These calculated values have been blurred a little, so none is exact.

System: the interface of AlAs on GaAs(001); functional: approximate HSE06; barrier height for holes going from AlAs to GaAs: -0.64 eV.
Our approximate HSE06 estimate of the barrier height for holes going from AlAs to GaAs for the interface of AlAs on GaAs(001) is about -0.5 eV.
Approximate HSE06 predicts the barrier height for holes going from Si to Si0.75Ge0.25 for the interface of Si on Si0.75Ge0.25(001) (remark: the alloy is an ordered stand-in) to be about -0.13 eV.
Within the approximate r2SCAN approximation, the barrier height for holes going from Si0.5Ge0.5 to Si for the Si0.5Ge0.5-on-Si(111) heterojunction (remark: the alloy is an ordered stand-in) takes the value about 0.38 eV.
[approximate HSE06] The barrier height for holes going from In0.5Al0.5As to InP for the In0.5Al0.5As/InP(001) heterojunction is about 0.06 eV.
The barrier height for holes going from Si to Si0.75Ge0.25 that approximate HSE06 assigns to the interface of Si on Si0.75Ge0.25(001) (remark: the alloy is an ordered stand-in) is -0.30 eV.
The predicted barrier height for holes going from Si0.5Ge0.5 to Si for the Si0.5Ge0.5-on-Si(001) heterojunction (remark: the alloy is an ordered stand-in), using approximate HSE06, is 0.22 eV.
The approximate r2SCAN number for the barrier height for holes going from AlN to GaN of the AlN/GaN(0001) heterojunction is -0.47 eV.
The approximate HSE06 prediction for the barrier height for holes going from In0.25Ga0.75As to GaAs of the In0.25Ga0.75As/GaAs(001) heterojunction is 0.3 eV.
Here the barrier height for holes going from AlN to GaN for the interface of AlN on GaN(0001) is given by approximate r2SCAN as -0.38 eV.
Property: barrier height for holes going from Si0.5Ge0.5 to Ge; system: the Si0.5Ge0.5-on-Ge(001) heterojunction (remark: the alloy is an ordered stand-in); approximate r2SCAN value: -0.08 eV.
In the approximate HSE06 description of the In0.5Al0.5As/InP(001) heterojunction, the barrier height for holes going from In0.5Al0.5As to InP is about -0.10 eV.
